Estimates for ideal, clean interfaces

Task: estimate the ML-r²SCAN+rVV10 result for I4/mmm TiH2(101) on Pm-3m Sr3SnO(100).
Answer: ideal work of separation 1.1 J/m2

Task: estimate the ML-r²SCAN+rVV10 result for tetragonal Nb4N5 (001) on cubic TmAu (100).
Answer: ideal work of separation 3.2 J/m2

Q: What does ML-r²SCAN+rVV10 give for tetragonal SnO2 (110) on cubic InSb (100)?
A: The ideal work of separation is 1.2 J/m2.

Task: estimate the ML-r²SCAN+rVV10 result for cubic NbC (100) on orthorhombic Cu2HgSiS4 (110) (remark: this method failed a lab check: work of separation).
Answer: ideal work of separation 0.7 J/m2

Q: What does ML-r²SCAN+rVV10 give for cubic V3Sn (110) on tetragonal CoPt (100)?
A: The ideal work of separation is 5.6 J/m2.

Q: What does ML-r²SCAN+rVV10 give for cubic TiN (100) on cubic CaTe (100) (remark: this method failed a lab check: work of separation)?
A: The ideal work of separation is 0.5 J/m2.

Q: What does ML-r²SCAN+rVV10 give for Fm-3m Au(110) on P-3m1 Ti2O(01-11)?
A: The ideal work of separation is 3.1 J/m2.

Task: estimate the ML-r²SCAN+rVV10 result for orthorhombic CoB (001) on hexagonal C (0001).
Answer: ideal work of separation 0.5 J/m2

Task: estimate the ML-r²SCAN+rVV10 result for hexagonal Dy (0001) on rhombohedral RbDyO2 (0001) (remark: this method failed a lab check: work of separation).
Answer: ideal work of separation 0.4 J/m2

Task: estimate the ML-r²SCAN+rVV10 result for tetragonal TiAl3 (001) on trigonal Sc2C (0001).
Answer: ideal work of separation 3.1 J/m2

Task: estimate the ML-r²SCAN+rVV10 result for orthorhombic RbO (001) on cubic AlSb (100).
Answer: ideal work of separation 0.4 J/m2

Q: What does ML-r²SCAN+rVV10 give for hexagonal TaSi2 (10-11) on cubic HoTl (111)?
A: The ideal work of separation is 2.7 J/m2.